{"compound": "K2Mg2Br3N3O12", "space_group": "P21", "method": "ML-r²SCAN", "elastic constant C12 [GPa]": 16}